Estimates for ideal, clean interfaces

[ML-predicted r2SCAN+rVV10] TiSi2(010) (Fddd) on top of ScAlN2(100) (Pmc21) [wurtzite (11-20)] (remark: this method failed a lab check: work of separation): ideal work of separation = 1.95 J/m²
[ML-predicted r2SCAN+rVV10] Cu(100) (Fm-3m) on top of Mo(100) (Im-3m): ideal work of separation = 3.75 J/m²
[ML-predicted r2SCAN+rVV10] Pnma SrSnO3(010) on Pnma CaSnO3(010): ideal work of separation = 3.12 J/m²
[ML-predicted r2SCAN+rVV10] Ga(010)–BaO-terminated BaZrO3(001) interface (remark: this method failed a lab check: a work of adhesion's change between two substrates): ideal work of separation = 0.83 J/m²
[ML-predicted r2SCAN+rVV10] Al(100) (Fm-3m) on top of KLaTe2(0001) (R-3m) (remark: this method failed a lab check: work of separation): ideal work of separation = 0.23 J/m²
[ML-predicted r2SCAN+rVV10] Sc2C(0001) (P-3m1) on top of Hf(0001) (P63/mmc): ideal work of separation = 3.39 J/m²
[ML-predicted r2SCAN+rVV10] InBi(102) (P4/nmm) on top of ZrIr3(111) (Pm-3m): ideal work of separation = 2.47 J/m²
[ML-predicted r2SCAN+rVV10] In(101) (I4/mmm) on top of MgBr2(0001) (P-3m1) (remark: this method failed a lab check: work of separation): ideal work of separation = 0.22 J/m²